formula	symmetry	case	functional	remark	(-1/0) acceptor level above the valence band [eV]
NiC₈H₁₂S₄	P1̄	W_S defect	ML-DFT-HSE06	further charges may be stable	1.44
C₁₄H₁₅ClO₂S	P1̄	V_S defect	ML-r2SCAN with HSE06 band edges	further charges may be stable	3.66
Ba3ZrSi2O9	P21/c	Nb on Zr's site	ML-r2SCAN with HSE06 band edges	further charges may be stable	4.91
ZrTe₃O₈	Immm	V_Te defect	ML-r2SCAN with HSE06 band edges	further charges may be stable	1.21